# Predictions of a model fitted to DFT (not first-principles results)

When CoNi2Be3 (space group P63/mmc) is calculated with ML-r2SCAN, the spin polarization ratio at the Fermi level is -8 %.
We ran ML-r2SCAN on Li3Zn4HgRh16 (space group P-6m2) (remark: probably metallic, and in good metals electrons carry most of the heat) and found that its κ_min is 0.99 W/(m·K).